amorphous Al86Ta14 oxide / ML-HSE06 (remark: a learned potential made the glass) / estimated band gap including tail states 5.16 eV
zinc-blende manganese monotelluride, Te-on-Mn antisite / ML-r2SCAN with HSE06 band edges (remark: further charges may be stable) / (1+/0) level relative to the valence band maximum 0.70 eV